Estimated by a model fitted to DFT

Formula, Space group, Case, Functional, Remark, Result
β-Ga2O3, C2/m, Hf on Ga's site next to Nb on Ga's site, surrogate HSE06 hybrid DFT, -, pair binding energy for Hf_Ga⁺ + Nb_Ga⁺ -> (Hf_Ga–Nb_Ga)²⁺ (isolated defects minus complex) -0.28 eV
ceria (CeO2), -, vanadium interstitial adjacent to a Ba substitutional on Ce, ML-predicted HSE06 hybrid DFT, shallow levels aren't counted, double acceptor level (−/2−) below Ec 0.24 eV
SiC, P63mc, "N hopping between interstitial positions, 4H, q = +1", ML-predicted r2SCAN meta-GGA, -, migration barrier 2.52 eV
β-Si3N4, P63/m, Ti on Si's site next to interstitial Cr, surrogate HSE06 hybrid DFT, -, pair binding energy for Ti_Si⁻ + Cr_i⁻ -> (Ti_Si–Cr_i)²⁻ (isolated defects minus complex) 0.94 eV
ordered Hf0.5Zr0.5O2, Pc, "W substitutional on Hf adjacent to an Al substitutional on Zr, alloy with ordered site occupancy", ML-HSE06 hybrid DFT, -, pair binding energy for neutral defects (isolated defects minus complex) 2.8 eV
Cu2O, Pn-3m, "Mn hopping between interstitial positions, cuprite, q = +1", surrogate HSE06 hybrid DFT, -, migration barrier 0.55 eV
hexagonal La2O3, P-3m1, Mn interstitial adjacent to a C interstitial, ML-HSE06 hybrid DFT, shallow levels aren't counted, transition level (3+/+) above Ev 2.66 eV
α-quartz SiO2, -, O monovacancy adjacent to a Sr substitutional on Si, ML-estimated HSE06 hybrid DFT, shallow levels aren't counted, acceptor level (0/−) above Ev 4.75 eV
SnO2, P42/mnm, "diffusion of the Lu_Sn-V_Sn complex, rutile, q = -5", ML-estimated HSE06 hybrid DFT, -, migration barrier 3.01 eV
HfO2, Pca21, Sn on Hf's site next to W on Hf's site, surrogate HSE06 hybrid DFT, -, pair binding energy for Fermi level at the host's own trapped hole's level (isolated defects minus complex) 0.21 eV
hexagonal GaN, -, Zn substitutional on Ga adjacent to a Si substitutional on N, estimated HSE06 hybrid DFT, -, pair binding energy for Si_N³⁺ + Zn_Ga⁰ + h⁺ -> (Si_N–Zn_Ga)⁴⁺ (isolated defects minus complex) 4.18 eV
wurtzite ZnO, -, Y substitutional on Zn adjacent to a Ga substitutional on O, ML-HSE06 hybrid DFT, -, pair binding energy for neutral defects (isolated defects minus complex) 2.23 eV
alpha-Al2O3, R-3c, Be on Al's site next to interstitial Cl, surrogate HSE06 hybrid DFT, shallow levels aren't counted, double acceptor level (−/2−) above Ev 5.13 eV
wurtzite AlN, P63mc, As on N's site next to Be on Al's site, ML-predicted HSE06 hybrid DFT, -, pair binding energy for As_N³⁺ + Be_Al⁰ -> (As_N–Be_Al)³⁺ (isolated defects minus complex) 2.83 eV
c-Si, -, Li interstitial adjacent to B on a lattice site, ML-estimated HSE06 hybrid DFT, -, pair binding energy for B_Si⁻ + Li_i⁺ -> (B_Si–Li_i)⁰ (isolated defects minus complex) 0.34 eV
ZB InP, -, H interstitial adjacent to a W substitutional on In, estimated HSE06 hybrid DFT, -, pair binding energy for W_In⁰ + H_i⁺ + e⁻ -> (W_In–H_i)⁰ (isolated defects minus complex) 1.1 eV
bixbyite In2O3, -, Mg substitutional on In adjacent to an As substitutional on In, ML-HSE06 hybrid DFT, -, pair binding energy for Fermi level at the host's own trapped hole's level (isolated defects minus complex) 0.06 eV
monoclinic ZrO2, -, In substitutional on Zr adjacent to an Al substitutional on Zr, ML-predicted HSE06 hybrid DFT, shallow levels aren't counted, transition level (0/2−) above Ev 1.51 eV
zinc blende ZnSe, F-43m, Zn monovacancy adjacent to an In substitutional on Zn, surrogate HSE06 hybrid DFT, -, pair binding energy for In_Zn⁺ + V_Zn⁻ -> (In_Zn–V_Zn)⁰ (isolated defects minus complex) 0.57 eV
Ge-I, -, Mo on a lattice site adjacent to Al on a lattice site, ML-HSE06 hybrid DFT, -, pair binding energy for Al_Ge⁻ + Mo_Ge⁺ -> (Al_Ge–Mo_Ge)⁰ (isolated defects minus complex) 0.49 eV
α-quartz GeO2, -, N interstitial adjacent to a Be interstitial, estimated HSE06 hybrid DFT, -, pair binding energy for Fermi energy at the conduction band edge (isolated defects minus complex) 2.37 eV
antiferrodistortive SrTiO3, -, Zr substitutional on Ti adjacent to a N substitutional on O, ML-HSE06 hybrid DFT, shallow levels aren't counted, triple donor level (3+/2+) below Ec 1.95 eV
TaC, Fm-3m, "Ga migration by the vacancy mechanism, rock-salt, on Ta's site, paired with a vacancy of Ta", estimated r2SCAN meta-GGA, -, migration barrier 4.76 eV
rock salt MgO, -, H interstitial adjacent to a F interstitial, ML-predicted HSE06 hybrid DFT, shallow levels aren't counted, donor level (+/0) below Ec 6.07 eV